A fitted model's guesses (not first-principles results):

[ML-r2SCAN meta-GGA] Zr (zirconium) in P6/mmm, no. 191, dilute Re solute: heat of solution from its element = 0.8 eV
[ML-r2SCANh] Y2ScMoO8 in P321, no. 150: electronic permittivity = 5.0
[ML-r2SCAN with HSE06 band edges] CdZn7Se8 in F-43m, Li on Cd's site (remark: further charges may be stable): transition level above valence band (0/-1) = 0.1 eV
[ML-r2SCAN, quasi-harmonic to first order] IrCu2Zn in P4/mmm, no. 123: mean linear thermal expansion at 300 K by r2SCAN = 12 10⁻⁶/K
[ML-r2SCAN on a learned potential's paths] HoSe (holmium monoselenide) in Fm-3m, no. 225, Se vacancy migration, path: the easiest: migration barrier = 1.6 eV
[ML-r2SCAN meta-GGA] Re on top of ZnTe(001): interface energy = 1.8 J/m²
[ML-r2SCAN meta-GGA] a-SiO2/a-HfO2 (oxide layer: 50% Gd + 50% V) (remark: a learned potential made the glass; this method failed a lab check; the HfO2 is largely crystalline): threshold shift = -0.26 V
[ML-r2SCAN+U] Sr4CuRu3O12 in I4/mmm, no. 139: formation energy = -2.0 eV per atom
[ML-HSE06 + spin-orbit coupling] In0.375Al0.625P–Al0.5625Ga0.4375As heterointerface grown on In0.125Al0.875Sb(001) (remark: this method failed a lab check): hole barrier from the first layer into the second = -0.3 eV
[ML-HSE06 + spin-orbit coupling] GaP0.375Sb0.625–MgS heterointerface grown on GaAs(001) (remark: this method failed a lab check): hole barrier from the first layer into the second = 2.5 eV
[ML-r2SCAN meta-GGA] PtRuO4 in P2_1/c, no. 14: hole mass = 2.0 m_e
[ML-r2SCAN+rVV10] Pt(111)/W2C(111) (remark: this method failed a lab check): work of separation = 4.2 J/m²